a-Ge53Se33Si9As5 by ML-r2SCAN+rVV10 (remark: a learned potential made the glass) => ρ 4.68 g/cm3
a-Se46Ta36Te14Sb4 by ML-r2SCAN+rVV10 (remark: a learned potential made the glass) => ρ 8.26 g/cm3
amorphous Ni66Ta31B3 by ML-r²SCAN (remark: a learned potential made the glass) => ρ 12.52 g/cm3
a-GeO2–K2O–P2O5 (81.7 mol% GeO2, 10.1 mol% K2O, 8.3 mol% P2O5) by ML-r2SCAN+rVV10 (remark: a learned potential made the glass) => ρ 3.48 g/cm3